About these data: all values are estimated by a machine-learned model of the named method and are neither calculated nor measured. Some random noise has been added.

Checked the ML-predicted r2SCAN work of separation for Ag(111) on α-MoB-type MoB(112) with C at a coverage of 0.75 ML where the two meet (remark: not checked against measurements) and got 0.6 J/m2.
For an interface between amorphous Al0.9Mg0.1O1.45 and SiGe(001) containing a single Ti interstitial (remark: an idealized interface; a learned potential made the glass), the ML-predicted r2SCAN segregation energy (best interface site versus semiconductor bulk, negative values favour pile-up) is -2.10 eV.
If you need the work of separation (relaxed, with the impurity staying on whichever surface gives the lower energy) for Re(0001) on TiO2(101) (rutile structure) with 1.3e15 H atoms per square centimetre where the two meet (remark: not checked against measurements), ML-predicted r2SCAN gives about 0.22 J/m².
Question: For Al-ended 211 MAX-type Ti2AlC(0001) covered first with F at a dose of 5.2e14 cm^-2 and then with Ca(111) (remark: not checked against measurements), what is the interfacial work of separation in ML-predicted r2SCAN? Answer: about 1.18 J/m2.
Based on ML-predicted r2SCAN+rVV10, the work of separation after relaxation for the Pd(001)/MoO2(100) (tugarinovite structure) interface with F impurities at 7.9e14 cm⁻² (remark: this method has passed no lab check, and failed one on pairs that react) is estimated at 0.9 J/m2.
With exchange and correlation described by ML-predicted HSE06, the binding energy (drop in energy from two distant neutral defects to one neutral pair) for orthorhombic Si2N2O with In on the N sublattice sitting right next to an empty O lattice site is 3.1 eV.
The short answer is that the ML-predicted HSE06 pair dissociation energy (energy needed to split the neutral pair into isolated neutral defects) for the 1NN complex of interstitial Al with the Zn_i defect in bulk hexagonal BN is 3.4 eV.
At the ML-predicted HSE06 level, the complex binding energy (sum of the two neutral formation energies minus that of the neutral pair) for Ca on a host lattice site as a nearest neighbour of a substitutional Ni atom in silicon is 1.9 eV.
Q: What is the ML-predicted r2SCAN bulk-to-interface transfer energy (dopant energy at the best interface site minus that in the semiconductor) for Te on a host lattice site at the NbNi3/Si(111) interface (remark: an idealized interface)? A: -1.2 eV.
ML-predicted HSE06 predicts the binding energy for the 1NN complex of Mg occupying one Ge site with a single C interstitial in SiGe, ordered as zinc blende (the real alloy is random) (remark: all defects neutral) to be about 2.7 eV.
Note that the ML-predicted HSE06 defect-pair binding energy for Cu on the Si sublattice next to a single N atom replacing C in SiC (P63mc) (remark: all defects neutral) is about 3.0 eV.
For the interfacial work of separation for the Mo(110)/NaCl(110) (rock salt structure) interface with 9.1 atoms of C per square nanometre (remark: not checked against measurements), the ML-predicted r2SCAN value is about 0.2 J/m².
Density functional theory with ML-predicted HSE06 puts the pair binding energy (neutral charge states, negative if unbound) for a defect pair in germanium with vanadium on the Ge sublattice next to substitutional Y at 2.4 eV.
ML-predicted r2SCAN+rVV10 predicts the work of adhesion (energy per area to part the interface into relaxed surfaces, leaving the impurity where the energy is lower) for the Pd(111)/tetragonal zirconia-type ZrO2(001) boundary decorated with a sheet density of 3.9e14 Cr atoms per cm² (remark: this method failed a lab check: a work of adhesion's change between two substrates) to be 1.7 J/m2.
In the ML-predicted r2SCAN description of MnP-type NiSi(011) coated with Pb(001), with 4.5 atoms/nm² of C at the boundary (remark: not checked against measurements), the relaxed work of separation (cost per unit area of detaching the film, with the impurity on the more favourable face) is 0.90 J/m2.
As for the Ir(111)/RuO2(101) (rutile structure) junction incorporating 1.1e15 atoms/cm² of B (remark: not checked against measurements), the work of separation (relaxed separated slabs minus the joined interface, per unit area, with the impurity on its preferred side) with ML-predicted r2SCAN comes out at 3.43 J/m2.
Density functional theory with ML-predicted r2SCAN puts the segregation energy (negative when the best interface site is more stable than a site inside the semiconductor) for one C atom in place of a host Si atom at the interface that SiGe(001) forms with Sr5Si3 (remark: an idealized interface) at -0.3 eV.
Note on the Pt(001)/O-ended PdCoO2(0001) (delafossite structure) interface after the addition of 8.5 atoms/nm² of Cl (remark: this method has passed no lab check, and failed one on pairs that react): interfacial work of separation (both surfaces relaxed, impurity retained by the one that binds it more strongly) with ML-predicted r2SCAN+rVV10 is about 0.4 J/m².
